Machine-learning estimates for possibly hypothetical materials (not first-principles results).

According to ML-r2SCAN and r2SCAN+rVV10, Se4I2O15 (P1) has an electronic permittivity of 3.84.
According to ML-r2SCAN with HSE06 band edges, N on S's site in CsPt2S3 (P-3m1) (remark: further charges may be stable) has a transition level above valence band (0/-1) of 1.59 eV.